Provenance: each value below was estimated by a machine-learned model emulating the named method, and none was calculated or measured. Some random noise has been added.

Applied to the Zn(0001)/Ta2C(01-12) (anti-CdI2 structure) stack with 2.2e14 atoms/cm² of N between the layers (remark: this method has passed no lab check, and failed one on pairs that react), surrogate r2SCAN+rVV10 gives the relaxed interfacial work of separation as about 2.4 J/m².
With exchange and correlation described by surrogate HSE06, the complex binding energy (sum of the two neutral formation energies minus that of the neutral pair) for substitutional P on the Mo site paired with S occupying one Mo site at nearest-neighbour distance in monolayer MoTe2 is 0.7 eV.
For Zr substituting for Ti directly beside Te occupying one O site in anatase TiO2, the surrogate HSE06 complex binding energy (sum of the two neutral formation energies minus that of the neutral pair) is 0.3 eV.
For the full dissociation energy (cost of separating the cluster into a vacancy and individual dopants, all neutral) for a single PAs3V defect in Ge, the surrogate HSE06 value is about 6.0 eV.
This section concerns Be on a host lattice site where VSi2 meets Si(110) (remark: an idealized interface), whose best-site segregation energy in surrogate r2SCAN is -1.31 eV.
The surrogate r2SCAN+rVV10 result for the film-substrate work of separation (including relaxation, with the impurity remaining on the surface where it is more stable) of Sn(100) deposited over F at a dose of 6.2e14 cm^-2 on rock salt-type HfN(001) (remark: this method has passed no lab check, and failed one on pairs that react) is about 0.80 J/m2.
Evaluating the pair stabilization energy (energy saved by combining two neutral defects into a neutral complex) for SiGe (F-43m) containing the Fe-on-Ge substitution and O at a site normally held by Si as nearest neighbours with surrogate HSE06 gives about 1.69 eV.
The table lists the surrogate HSE06 total binding energy (energy released on assembling the neutral cluster from isolated neutral defects) for the vacancy-dopant cluster AsSiV in germanium as about 1.36 eV.
With surrogate HSE06, the neutral complex binding energy for the nearest-neighbour configuration of one Ti atom in place of a host Ga atom and the In-on-Ga substitution in GaN is 1.10 eV.
In the case of SiGe, ordered as zinc blende (the real alloy is random) with B on the Ge sublattice sitting right next to substitutional Ru on the Si site (remark: all defects neutral), the pairwise binding energy from surrogate HSE06 is 0.2 eV.
Estimated work of separation after relaxation for the Au(111)-on-CoSi(110) (FeSi structure) interface carrying N impurities at 2.5e14 cm⁻² (remark: this method has passed no lab check, and failed one on pairs that react) (surrogate r2SCAN+rVV10): 2.1 J/m2.
Note that the surrogate r2SCAN energy of segregation (dopant at the optimal interface site minus dopant in the semiconductor) for Mg occupying one Ge site at the junction of Zr2Si and Ge(001) (remark: an idealized interface) is -2.1 eV.
